- nickel arsenide/AlGaN2(000-1) metal-semiconductor junction: ML-r2SCAN with HSE06 band edges (remark: this method failed a lab check) φBn 2.30 eV
- nitinol/4H-SiC(0001) metal-semiconductor junction: ML-r2SCAN with HSE06 band edges (remark: this method failed a lab check) φBn 1.08 eV
- Pd2Ge/4H-SiC(0001) metal-semiconductor junction: ML-r2SCAN with HSE06 band edges (remark: this method failed a lab check) φBn 1.53 eV
- MgRh/α-Ga2O3(0001) metal-semiconductor junction: ML-r2SCAN with HSE06 band edges (remark: this method failed a lab check) φBn 0.45 eV
- vanadium disilicide/aluminum nitride (10-10) metal-semiconductor junction: ML-r2SCAN with HSE06 band edges (remark: this method failed a lab check) φBn 2.33 eV
- Zr3Ir/6H-SiC(000-1) metal-semiconductor junction: ML-r2SCAN with HSE06 band edges (remark: this method failed a lab check) φBn 1.08 eV
- V3Ir/beryllium telluride (001) metal-semiconductor junction: ML-r2SCAN with HSE06 band edges (remark: this method failed a lab check) φBn 2.23 eV
- copper dialuminide/gallium nitride (0001) metal-semiconductor junction: ML-r2SCAN with HSE06 band edges (remark: this method failed a lab check) φBn 0.42 eV
- tungsten monoboride/cadmium sulfide (0001) metal-semiconductor junction: ML-r2SCAN with HSE06 band edges (remark: this method failed a lab check) φBn 0.17 eV
- MgAu/6H-SiC(000-1) metal-semiconductor junction: ML-r2SCAN with HSE06 band edges (remark: this method failed a lab check) φBn 1.76 eV
- TiTe on diamond(111): ML-r2SCAN with HSE06 band edges (remark: this method failed a lab check) φBn 3.87 eV
- HfSn/zinc telluride (001) metal-semiconductor junction: ML-r2SCAN with HSE06 band edges (remark: this method failed a lab check) φBn 1.08 eV
- LaPd5/4H-SiC(000-1) metal-semiconductor junction: ML-r2SCAN with HSE06 band edges (remark: this method failed a lab check) φBn 1.28 eV
- dimolybdenum nitride/aluminum nitride (10-10) metal-semiconductor junction: ML-r2SCAN with HSE06 band edges (remark: this method failed a lab check) φBn 2.97 eV
- ScRh3 on ZnO(10-10): ML-r2SCAN with HSE06 band edges (remark: this method failed a lab check) φBn -0.28 eV
- Ni2In on 6H-SiC(0001): ML-r2SCAN with HSE06 band edges (remark: this method failed a lab check) φBn 1.11 eV